Rough figures, taken from calculations and perturbed at random

A single C atom replacing Si and a single F interstitial side by side in zinc-blende SiGe (an ordered alloy) was studied in approximate HSE06 (remark: C_Si–F_i(+1) can rearrange into a lower defect; C_Si–F_i(-1) can rearrange into a lower defect), where its thermodynamic charge transition level (+1/-1) from the valence band equals 1.24 eV. Within approximate HSE06, interstitially diffusing Br [-1] in BN (space group F-43m) (zinc-blende) is found to have a migration barrier (in all three dimensions) of 3.55 eV. Interstitially diffusing Cr with charge +3 in wurtzite ZnO (unpaired electrons: 3) was studied in approximate HSE06, where its activation energy for migration (within the (0 0 1) plane) equals 1.29 eV. Within approximate HSE06, a complex of a vacancy left by a missing O atom and the F-on-O substitution at nearest-neighbour separation in bixbyite In2O3 is found to have a E_C − ε(+2/+1) of 0.76 eV. Within approximate HSE06, a nearest-neighbor pair of a vacant Hf site and F on the O site in monoclinic HfO2 (remark: the host may rearrange around F_O–v_Hf(0); the host may rearrange around v_Hf(0)) is found to have a neutral-state association energy of 4.42 eV. Within approximate r2SCAN, interstitial Al diffusion in ZrSiO4 (space group I41/amd) (zircon-type, charge +3) is found to have an activation energy for migration (along [0 0 1]) of 0.67 eV. Within approximate HSE06, the As_Si-S_C pair in 4H-SiC is found to have an energy lowering upon pairing, As_Si(+1) + S_C(+2) → As_Si–S_C(+3) of -1.63 eV. Within approximate HSE06, the Sn_Si-F_i pair in diamond cubic Si (space group Fd-3m) is found to have a neutral complex dissociation energy of -0.12 eV. Germanium on the aluminum site next to lanthanum at an aluminum site in alpha-Al2O3 was studied in approximate HSE06, where its +1/-1 charge-state transition energy above the VBM equals 6.09 eV. Within approximate HSE06, interstitial H in the -1 charge state in AlN (space group P63mc) (wurtzite) is found to have a kinetic barrier to long-range diffusion (along [0 0 1]) of 1.8 eV. Within approximate HSE06, a vacancy on the O site paired with the Si vacancy in alpha-quartz SiO2 (remark: a lower state of v_O–v_Si(+2) may be missing; v_O–v_Si(+2) may not be converged) is found to have a fixed-charge binding energy (q = +2) of 3.76 eV. Within approximate HSE06, the Si_C-H_i complex in diamond is found to have a fixed-charge binding energy for Si_C(0) + H_i(+1) → Si_C–H_i(+1) of -0.14 eV.